Machine-learning estimates, not calculations

Q: What does ML-r2SCAN+rVV10 give for HfSiS(001)/BaMg₂As₂(101̄1) (remark: this method failed a lab check: work of separation)?
A: The work of separation (WoS) is 0.5 J/m².

Q: What does ML-r2SCAN+rVV10 give for Im-3m K(111) on P63/mcm Hf5Si3(0001)?
A: The work of separation (WoS) is 1.1 J/m².

Q: What does ML-r2SCAN+rVV10 give for Ga(010) deposited on BaF₂(110) (fluorite structure) (remark: this method failed a lab check: a work of adhesion's change between two substrates)?
A: The interfacial cleavage energy is 0.4 J/m².

Q: What does ML-r2SCAN+rVV10 give for IrAs₃(100)/orthorhombic SrZrO₃(001)?
A: The work of separation (WoS) is 0.8 J/m².